Neural-network predictions for real and hypothetical materials (not simulated directly).

Calculations on Hf3W on amorphous SiO2 with ML-DFT (r2SCAN) (remark: a learned potential made the glass; this method failed a lab check) yield an effective work function of 3.65 eV.
With ML-DFT (r2SCAN), we obtain for a neutral vacancy on the Hf sublattice in ScHf₃N₂S₂ (P3m1) (μ_Hf at the Hf-rich limit) an E_f of 1.75 eV.
With ML-r2SCAN and r2SCAN+rVV10, we obtain for BaYCuTe₂Se (Cmcm) a total (electronic + ionic) dielectric constant of 15.0.
With ML-hybrid DFT (HSE06), we obtain for MnHf₈Si₇O₃₂ (C2) a predicted band gap of 2.82 eV.